Please note that all values here are machine-learned estimates of the indicated method's results, not actual calculations or measurements. Some random noise has been added.

Q: What is the surrogate DFT (r2SCAN) relaxed separation work (lower of the values for leaving the impurity on the film or on the substrate) for Al(001) deposited over 1.1e15 atoms/cm² of H on rutile-structured TiO2(110) (remark: not checked against measurements)? A: about 1.1 J/m^2.
The surrogate hybrid DFT (HSE06) result for the pair binding energy for neutral pair from neutral constituents (positive means attraction) of As$_{Sn}$–Si$_{Sn}$ in tetragonal SnO is 0.3 eV.
For Ru(0001) in contact with C-terminated WC(0001) across an interface containing 7.5e14 atoms/cm² of C (remark: this method has passed no lab check, and failed one on pairs that react), the surrogate r²SCAN+rVV10 relaxed work of adhesion is 3.4 J/m^2.
As for the interface between Au(111) and WB(112) containing 12.1 N atoms per square nanometre (remark: this method has passed no lab check, and failed one on pairs that react), the work of separation (relaxed, with the impurity staying on whichever surface gives the lower energy) with surrogate r²SCAN+rVV10 comes out at 0.71 J/m^2.
For the W_Si–Ga_Ge pair in zincblende SiGe (an ordered alloy), the surrogate hybrid DFT (HSE06) binding energy (positive if they attract) (between neutral defects) is -0.19 eV.
[surrogate DFT (r2SCAN)] The interfacial segregation energy (energy at the preferred interface site, taking the semiconductor interior as zero) for a single vanadium interstitial at the amorphous Dy2O3/SiGe(100) interface (remark: an idealized interface; a learned potential made the glass) is about -6.0 eV.
Modelling a vacancy of Zr next to Ru on Si's site in ZrSiO4 (I41/amd) with surrogate hybrid DFT (HSE06), one finds that the complex binding energy for neutral defects (isolated defects minus complex) is about 3.2 eV.
With the surrogate DFT (r2SCAN) functional, the dopant segregation energy for Be occupying one Si site at the interface of Si(111) with an overlayer of HfH2 (remark: an idealized interface) works out to -1.1 eV.
Our surrogate hybrid DFT (HSE06) estimate of the binding energy Eb for neutral pair from neutral constituents (energy cost of separating the pair) for the Ta–Zr complex (Ta_{Si}–Zr_{Si}) in Si is 2.6 eV.
The total neutral-cluster binding energy obtained with surrogate hybrid DFT (HSE06) for a cluster of three P and one Mg substituted next to a vacancy in diamond cubic Si (Fd-3m) is about 8.2 eV.
This section concerns the Be_Ge substitutional defect at the plane of contact between Nb3Au2 and Ge(100) (remark: an idealized interface), whose interface segregation energy in surrogate DFT (r2SCAN) is about -1.2 eV.
The interface segregation energy obtained with surrogate DFT (r2SCAN) for Ga at a site normally held by Si at the interface of Ta2Si on Si(100) (remark: an idealized interface) is -1.22 eV.
For the binding energy for neutral pair from neutral constituents (> 0 is attractive) of interstitial Zn next to interstitial Zr in zinc-blende SiGe (F-43m, an ordered alloy), surrogate hybrid DFT (HSE06) yields 1.2 eV.
This section concerns TiAl(101) bonded to polar orthorhombic hafnia-structured HfO2(210) with N at 0.88 monolayer coverage in between (remark: not checked against measurements), whose relaxed separation work in surrogate DFT (r2SCAN) is 0.91 J/m^2.
